Surrogate-model predictions

| formula | symmetry | case | functional | remark | +3/+2 transition level relative to the CBM (downward) [eV] |
|---|---|---|---|---|---|
| zinc-blende GaAs | F-43m | Sn_Ga substitution paired with tungsten at a gallium site | ML-HSE06 | shallow levels aren't counted | 1.26 |